Machine-learning estimates (not first-principles results):

Q: What does ML-r2SCAN with HSE06 band edges give for a Si dopant on a P site (SiP) in orthorhombic sodium monophosphide in P2_12_12_1 (at the allowed chemical potentials that minimize its formation energy) (remark: further charges may be stable)?
A: The energy of formation for net charge +1 with the electron chemical potential at the VBM is 1.34 eV.

Task: estimate the ML-r2SCAN with HSE06 band edges result for La on Ca's site in CaMgSi in Pnma (in the growth that favours it most) (remark: further charges may be stable).
Answer: energy of formation for net charge +1 with the electron chemical potential at the VBM 0.09 eV